Q: What does ML-r²SCAN+rVV10 give for OsK$_2$COBr$_5$ (100) (Pnma)?
A: The tensile surface stress averaged over directions is 0.06 N/m.

Task: estimate the ML-r²SCAN+rVV10 result for C$_{15}$H$_8$F$_5$NO$_3$ (P2$_1$).
Answer: hole mass (along c) 8.5 m_e

Task: estimate the ML-r²SCAN+rVV10 result for NpLi$_2$Rb$_2$Te$_4$ (C2/m).
Answer: cohesive energy 3.47 eV/atom

Task: estimate the ML-r2SCAN meta-GGA result for ZnCuP$_2$O$_7$ (P$\bar{1}$) (300 K).
Answer: tunnelling percent of conductivity 9.2

Task: estimate the ML-r2SCAN meta-GGA result for KBPO$_4$F (Cc).
Answer: vibrational free energy (600 K) 1 meV/atom

Task: estimate the ML-r²SCAN shifted to the HSE06 gap result for NpLi$_4$O$_5$ (I4/m).
Answer: refractive index at 589 nm 2.00

Task: estimate the ML-r2SCAN meta-GGA result for NaZn2GaO4 (I-42m).
Answer: electron mass (in the ab plane) 0.268 m_e

Task: estimate the ML-r²SCAN+U result for SnInSbO$_6$ (P4$_2$nm) (300 K).
Answer: heat capacity weighted anharmonic linewidth percent of frequency 0.87